tetragonal ZnGeP2 in I-42d, no. 122, germanium-site indium (In(Ge))
functional: ML-HSE06
remark: further charges may be stable
charge-state transition level (0/-) referenced to the VBM: 0.03 eV

rhombohedral Ba3Al3As5 in R-3c, no. 167, aluminum-site magnesium (Mg(Al))
functional: ML-r2SCAN+rVV10 with HSE06 band edges
remark: further charges may be stable
charge-state transition level (0/-) referenced to the VBM: 0.16 eV

triclinic Bi5GaSi6O21 in P1, no. 1, hydrogen in an interstitial position (H(i))
functional: ML-HSE06
remark: further charges may be stable
charge-state transition level (0/-) referenced to the VBM: 3.67 eV

hexagonal LiTaO2 in P63/mmc, no. 194, oxygen-site nitrogen (N(O))
functional: ML-HSE06
remark: further charges may be stable
charge-state transition level (0/-) referenced to the VBM: 0.15 eV